Estimated by a model fitted to DFT

We ran ML-predicted r2SCAN+rVV10 on cubic TiN (100) on a half-Heusler LiAlSi (100) substrate (remark: this method failed a lab check: work of separation) and found that its work of separation is 1.61 J/m².